Values estimated by a neural network for known or invented materials.

Ni2Ga3 on top of AlN(10-10); ML-r2SCAN with HSE06 band edges (remark: this method failed a lab check); electron barrier 2.82 eV
BiNi2AlO6 [P3221]; ML-HSE; electronic permittivity 5.41
Bi4La12S21Te3 (210) [P212121], from the bulk band edges; ML-HSE; ionization potential 5.21 eV
Al3Tl/amorphous HfO2; ML-r²SCAN (remark: a learned potential made the glass; this method failed a lab check); effective work function 3.47 eV
amorphous SiO2/HfO2 with a mixed-oxide dipole layer (75% Na, 25% Bi); ML-r²SCAN (remark: a learned potential made the glass; this method failed a lab check; the HfO2 is largely crystalline); threshold shift -1.460 V
Ag2S3Ti [C2/m]; ML-r2SCAN+rVV10; hole mass 0.78 m_e
Si0.42Te0.33Se0.25 glass; ML-r2SCAN+rVV10 (remark: a learned potential made the glass); Young's modulus 21.3 GPa
Ge/Si0.59375Ge0.40625 interface (substrate: Al0.8125Ga0.1875P(001)); ML-HSE06+SOC (remark: this method failed a lab check); hole barrier from the first layer into the second 0.65 eV
In0.81Hf0.19O1.595 glass; ML-r²SCAN (remark: a learned potential made the glass); static dielectric constant 17.2
AlGa5Ru6 [Cmmm]; ML-r²SCAN; formation energy -0.40 eV per atom
Os(0001) on MoSi-ended Mo3Si(001) (A15 structure); ML-r2SCAN+rVV10 (remark: this method failed a lab check); work of separation 4.77 J/m²
bilayer TeSe2; ML-r2SCAN+rVV10 (remark: this method failed a lab check); work of separation 0.298 J/m²
CoIr2Sn [I4/mmm]; ML-r²SCAN; formation energy -0.02 eV per atom
amorphous Hf0.8V0.2O1.53N0.38–GaSb interface; ML-r2SCAN with hybrid band edges (remark: a learned potential made the glass; this method failed a lab check); electron barrier 1.39 eV
amorphous SiO2/HfO2 with an oxide layer of 50% Ge and 50% Na; ML-r²SCAN (remark: a learned potential made the glass; this method failed a lab check; the HfO2 is largely crystalline); threshold shift -0.867 V
crystalline Al3Mn on amorphous HfO2; ML-r²SCAN (remark: a learned potential made the glass; this method failed a lab check); effective work function 3.52 eV
Al0.74Nb0.26O1.76 glass; ML-r2SCAN+rVV10 (remark: a learned potential made the glass); formation energy -3.10 eV/atom
Ge9Lu3Nb3Ru8Sr3 [P4mm]; ML-r²SCAN; bulk modulus 83 GPa
BaCa2O8V2 (01-15) [R-3m], from the bulk band edges; ML-HSE; ionization potential 7.88 eV
P42/mnm RuIn3(001) on Fm-3m KI(100), fit 2; ML-r2SCAN+rVV10 (remark: this method failed a lab check); work of separation 0.44 J/m²
Zr2Rh on top of Si(001), with Ir segregated at the interface; ML-r²SCAN; interface energy -0.72 J/m²
FePt(001)/AlGaAs2(112) [zincblende (110)] interface; ML-r2SCAN+rVV10 (remark: this method failed a lab check); work of separation 2.46 J/m²
GeSnTb [Cmcm]; ML-r²SCAN (remark: 4f levels left out); predicted band gap 0.00 eV
PtBi on GaN(000-1); ML-r2SCAN with HSE06 band edges (remark: this method failed a lab check); electron barrier 2.11 eV
ScGa2 on AlN(10-10); ML-r²SCAN; interface energy 1.63 J/m²
CaTl28Sn8Te2S21 [P-1]; ML-r2SCAN+rVV10; mean electron effective mass 0.32 electron masses
GaLi6N5Re [Cmcm]; ML-r²SCAN; formation energy -0.63 eV per atom
Ca4Fe6GaPr6Sr2 [Pmm2]; ML-r²SCAN; bulk modulus 29.3 GPa
Mn5Rh6Sb [C2/m]; ML-r²SCAN; plasma frequency 2.89 eV
amorphous Ge93La7 oxide; ML-r2SCAN with HSE06's shift (remark: a learned potential made the glass; this method failed a lab check); predicted Tauc gap 4.75 eV
Al3InSb4 (100) [Pmn21], from the bulk band edges; ML-HSE; ionization potential 5.04 eV
TiH2 on top of AlGaN2(000-1); ML-r2SCAN with HSE06 band edges (remark: this method failed a lab check); electron barrier 1.38 eV